ML-HSE gives C20H18N4Ge4 (P-1) an estimated bandgap energy of 2.82 eV.
ML-r²SCAN gives ordered TaTe0.75Se0.25(010) surface (Cmmm) a γ_surf of 0.13 J m-2.
ML-r²SCAN gives Ca5CdO6 (C2/m) a B_0 of 122 GPa.
ML-r²SCAN gives a-Hf17.5Mg11.5Ti7.1Si1.1O62.8 (remark: a learned potential made the glass) a static k value of 17.8.
ML-r2SCAN with HSE06 band edges predicts that Ta2AlC on 3C-SiC(001) (remark: this method failed a lab check) has an electron Schottky barrier of 0.27 eV.
ML-r2SCAN+rVV10 gives Sn3SeS3 (P21/m) a B_0 of 27.6 GPa.
ML-r²SCAN predicts that Cd3Mo on top of amorphous ZrO2, interfacial oxygen 4.5 nm⁻² (remark: a learned potential made the glass; this method failed a lab check) has a Φ_m,eff of 4.54 eV.
ML-r²SCAN predicts that La3Cd3Bi6Ir4Pt2 (P-4m2) has a plasma frequency of 3.01 eV.
ML-r2SCAN+rVV10 with HSE06 band edges predicts that a S vacancy (VS) in Pb2P2S6 (lead thiohypodiphosphate) (Pc) (remark: further charges may be stable) has an acceptor ionization energy (0/-1) of 2.41 eV.
ML-r²SCAN gives Pd5Ti5Mo6 (Amm2) a plasma frequency of 2.78 eV.
ML-r²SCAN predicts that Mg2Ir10Au3 (C2/m) has a shear modulus of 103 GPa.
ML-r2SCAN+rVV10 predicts that V2Zn3N2O12(112) surface (P-4m2) has an ionization energy of 6.95 eV.
ML-DD-RSH-CAM with spin-orbit coupling predicts that GaAgSb8Se4S10 (Pm) has an estimated bandgap energy of 1.47 eV.
an ML model of a dielectric-dependent hybrid with spin–orbit coupling gives K0.5Ag0.5TaO3/NaSbO3 on LaGaO3(001) (remark: this method failed a lab check) a hole barrier from K0.5Ag0.5TaO3 into NaSbO3 of 1.14 eV.
ML-r²SCAN predicts that SiGe(001) contacted by Ir has an areal energy density of the interface of -1.15 J m-2.
ML-HSE gives GdNiSbO6 (Pna21) an estimated bandgap energy of 2.42 eV.
ML-HSE predicts that a-Si20.6Y16.9Sc2.8O37.6N22.1 (remark: a learned potential made the glass) has an estimated gap with tail states of 4.28 eV.
an ML model of a learned potential predicts that amorphous Ta53As47 oxynitride with 29% N has a mass density ρ_m of 5.88 g/cm³.
ML-r2SCAN+rVV10 predicts that a two-layer Bi2S3 slab (remark: this method failed a lab check) has a separation work of 0.271 J m-2.
ML-r2SCAN+rVV10 gives a film of LaBi(100) [Fm-3m] on MoP(10-11) [P-6m2] (remark: this method failed a lab check) an interface separation energy of 1.92 J m-2.
ML-r²SCAN predicts that Ti16C8BiAs7 (P-6m2) has a ΔH_f of -0.93 eV atom⁻¹.
ML-GGA-PBEsol gives IrRh3In4 (Im-3m) an electron-phonon resistivity at 300 K of 7.9 μΩ·cm.
ML-r²SCAN predicts that Y2Mn3Si4 (P21/c) has a shear modulus of 81 GPa.
ML-r²SCAN gives crystalline ZrC on top of amorphous HfSiO4, interfacial oxygen 7 nm⁻² (remark: a learned potential made the glass) an ideal work of separation with unrelaxed surfaces of 1.41 J m-2.
ML-r2SCAN+rVV10 with HSE06 band edges predicts that Ti2O3(0001) [R-3c] deposited on InGaZnO4(11-20) [R3m] (remark: this method failed a lab check) has an electron Schottky barrier of -0.25 eV.
ML-r²SCAN predicts that Ag4Pd6RuAu7 (Aea2) has an estimated bandgap energy of 0.00 eV.
ML-r2SCAN+rVV10 predicts that CaRuCl6 (C2/c) has a ΔH_f of -1.50 eV atom⁻¹.
ML-r2SCAN+rVV10 predicts that 1L-WSSe (Se side down) contacted by PtTe has a work of separation without relaxation of 0.33 J m-2.
ML-r2SCAN with HSE06 band edges predicts that AuZn on Ge(111) (remark: this method failed a lab check) has an electron Schottky barrier of 0.71 eV.
ML-r2SCAN+rVV10 with HSE06 band edges gives the MoTe2(0001) [P63/mmc]/Hg3S2Cl2(100) [I213] interface a hole barrier from MoTe2 into Hg3S2Cl2 of 1.78 eV.
ML-RPBE predicts that the (111) surface of Ni10AuB3 (Fm-3m) has an adsorption energy of atomic sulfur at the GGA-RPBE level of -1.75 eV.
ML-r²SCAN gives NaCo2S4 (P2/m) an estimated bandgap energy of 0.00 eV.